Machine-learning estimates, not calculations

| Compound | Space group | System | Functional | Remark | Result |
|---|---|---|---|---|---|
| α-Al2O3 | R-3c | Li on Al's site next to Mg on Al's site | ML-estimated HSE06 hybrid DFT | shallow levels aren't counted | charge-state transition level (−2/−3) referenced to the VBM 2.32 eV |
| 4H-SiC | P6_3mc, #186 | C-site P adjacent to Si-site Se | surrogate HSE06 hybrid DFT | shallow levels aren't counted | charge-state transition level (+1/0) referenced to the VBM 2.99 eV |
| ZnO | - | O-site N adjacent to a C interstitial defect | ML-HSE06 hybrid DFT | shallow levels aren't counted | charge-state transition level (+1/0) referenced to the VBM 2.37 eV |
| rhombohedral LaAlO3 | R-3c | Si on La's site next to interstitial Be | ML-predicted HSE06 hybrid DFT | shallow levels aren't counted | charge-state transition level (+1/−1) referenced to the VBM 4.73 eV |
| ZnSe | - | Zn-site Ca adjacent to Se-site Te | ML-HSE06 hybrid DFT | shallow levels aren't counted | charge-state transition level (+2/0) referenced to the VBM 0.12 eV |
| 2H-MoS2 | P6_3/mmc, #194 | S-site N adjacent to Mo-site Na | estimated HSE06 hybrid DFT | shallow levels aren't counted | charge-state transition level (−2/−3) referenced to the VBM 1.08 eV |
| GaAs | - | As-site Cl adjacent to As-site I | ML-predicted HSE06 hybrid DFT | shallow levels aren't counted | charge-state transition level (+2/0) referenced to the VBM 1.21 eV |
| low quartz (SiO2) | - | Si-site Be adjacent to an O vacancy | estimated HSE06 hybrid DFT | shallow levels aren't counted | acceptor ionization energy (0/−1) 4.52 eV |
| monoclinic ZrO2 | P21/c | Si on Zr's site next to interstitial Mn | ML-predicted HSE06 hybrid DFT | shallow levels aren't counted | charge-state transition level (+3/+2) referenced to the VBM 2.06 eV |
| zinc-blende GaP | F-43m | Al on Ga's site next to interstitial F | surrogate HSE06 hybrid DFT | shallow levels aren't counted | charge-state transition level (+1/−1) referenced to the VBM 0.41 eV |
| beta-Si3N4 | P63/m | Na on Si's site next to Sc on Si's site | ML-HSE06 hybrid DFT | shallow levels aren't counted | acceptor ionization energy (0/−1) 1.04 eV |
| Si | - | vacancy adjacent to a Cr interstitial defect | ML-predicted HSE06 hybrid DFT | shallow levels aren't counted | acceptor ionization energy (0/−1) 0.75 eV |
| hexagonal BN | - | B vacancy adjacent to a Ni interstitial defect | estimated HSE06 hybrid DFT | shallow levels aren't counted | charge-state transition level (+1/0) referenced to the VBM 0.74 eV |
| InGaZnO4 | P2/m, #10 | Ga-site Ca adjacent to a Li interstitial defect, chemically ordered alloy | surrogate HSE06 hybrid DFT | shallow levels aren't counted | charge-state transition level (+1/0) referenced to the VBM 0.25 eV |
| cubic BAs | F-43m, #216 | As-site C adjacent to a Fe interstitial defect | estimated HSE06 hybrid DFT | shallow levels aren't counted | acceptor ionization energy (0/−1) 1.63 eV |
| ordered Hf0.5Zr0.5O2 | Pc, #7 | Zr-site Si adjacent to Zr-site Zn, chemically ordered alloy | ML-HSE06 hybrid DFT | shallow levels aren't counted | charge-state transition level (+2/+1) referenced to the VBM 0.4 eV |